ML estimates for materials that may not exist.

When a two-layer IrNiTe4 slab is calculated with ML-r²SCAN+rVV10 (remark: this method failed a lab check), the work of separation is 0.747 J/m². We ran ML-r²SCAN and r²SCAN+rVV10 on BaGa2SiTe6 [P1] and found that its electronic permittivity is 8.2.